Surrogate-model predictions

Compound & Space group & System & Method & Remark & Result \\
\hline
HfO2 & Pca21 & W_Hf substitution next to a V_Hf vacancy & ML-estimated HSE06 & shallow levels aren't counted & +2/+1 charge-state transition energy above the VBM 0.96 eV \\
monoclinic ZrO2 & P21/c & substitutional Ba on the Zr site immediately neighbouring F substituting for O & ML-estimated HSE06 & shallow levels aren't counted & energy of the +1/-1 transition above the valence band top 1.44 eV \\